Rough figures, taken from calculations and perturbed at random.

The value we adopt for the approximate HSE06 pair binding energy (isolated defects minus complex) for Fermi level in the middle of the gap of the Ge_Ga–Ti_Ga complex in monoclinic Ga₂O₃ is about -0.41 eV.
For a system consisting of the Ca_La–Ca_La complex in rhombohedral AlLaO₃ (R-3c), the approximate r2SCAN pair binding energy (isolated defects minus complex) for (Ca_La–Ca_La)′′ formed from Ca_La′ + Ca_La′ is about -0.2 eV.
If you need the pair binding energy (isolated defects minus complex) for Fermi level at the valence band maximum for the Si_Al–Hᵢ complex in cubic AlAs, approximate HSE06 gives about -0.3 eV.
Modelling Sc on Hf's site next to a vacancy of O in HfZrO4 (Pc, an ordered alloy) with approximate PBE0, one finds that the pair binding energy (isolated defects minus complex) for (Sc_Hf–V_O)•• formed from Sc_Hf× + V_O•• is about 0.57 eV.
The approximate r2SCAN prediction for the pair binding energy (isolated defects minus complex) for (C_Si–V_Ge)′ formed from C_Si× + V_Ge′ of the C_Si–V_Ge complex in zinc-blende Si₀.₅Ge₀.₅ (an ordered alloy) (remark: C_Si–v_Ge(-1) can rearrange into a lower defect; C_Si(0) can rearrange into a lower defect; v_Ge(-1) can rearrange into a lower defect) is about -0.2 eV.
The approximate r2SCAN result for the pair binding energy (isolated defects minus complex) for (C_S–O_S)′ formed from C_S′ + O_S× of the C_S–O_S complex in 2H-S₂W (P6₃/mmc) (remark: C_S–O_S(-1) has its parts in two layers) is 0.24 eV.
The entry for the Sr_Hf–V_O complex in monoclinic HfO₂ (P2₁/c) records the approximate r2SCAN pair binding energy (isolated defects minus complex) for (Sr_Hf–V_O)× formed from Sr_Hf′′ + V_O•• as about 1.88 eV.
